# Values estimated by a neural network (not calculations)

## AgCuIn2Te4 (space group I-4)
ML-DFT (r2SCAN) results
static dielectric constant κ: 13.8

## AsBi3K4PbSi3 (space group P-1)
ML-r2SCAN and r2SCAN+rVV10 results
static dielectric constant κ: 12.3

## SrAg2HfS4 (space group R-3)
ML-r2SCAN and r2SCAN+rVV10 results
static dielectric constant κ: 22.1

## Ba3O25P4Sc2Y6 (space group C2/c)
ML-r2SCAN and HSE06 results
static dielectric constant κ: 16.2